cubic Na₂S(110)/cubic GaAs(110) interface | ML-r²SCAN+rVV10 (remark: this method failed a lab check) | work of separation: 0.84 J/m²
P6/mmm LaCu2(10-10) on Cmcm ZrTe5(010) | ML-r²SCAN+rVV10 (remark: this method failed a lab check) | work of separation: 1.70 J/m²
wurtzite-derived Mg₂PN₃(100)/monoclinic ZrSe₃(001) interface | ML-r²SCAN+rVV10 (remark: this method failed a lab check) | work of separation: 0.51 J/m²
cubic LaSe(100)/cubic CaS(100) interface | ML-r²SCAN+rVV10 (remark: this method failed a lab check) | work of separation: 0.66 J/m²
Cmcm CaTi2O4(001) on I23 Bi12GeO20(110) | ML-r²SCAN+rVV10 (remark: this method failed a lab check) | work of separation: 2.04 J/m²
cubic V₃Sn(100)/fcc Cu(111) interface, fit 2 | ML-r²SCAN+rVV10 (remark: this method failed a lab check) | work of separation: 3.13 J/m²
Fm-3m CaS(100) on Pnma Sb2Se3(100), fit 2 | ML-r²SCAN+rVV10 (remark: this method failed a lab check) | work of separation: 0.28 J/m²
P63/mmc NiSb(10-11) on Fm-3m LiF(100) | ML-r²SCAN+rVV10 (remark: this method failed a lab check) | work of separation: 0.41 J/m²